{"formula": "MnAl₁₈Fe₁₄B₃P", "sg": "No. 65", "xc": "ML-r2SCAN", "C13 [GPa]": 78}
{"formula": "C₁₀H₁₁NTe", "sg": "No. 2", "xc": "ML-r2SCAN+rVV10 shifted to the HSE06 gap", "ideal solar cell efficiency for a 0.5 μm thick absorber with direct absorption only [%]": 2.9}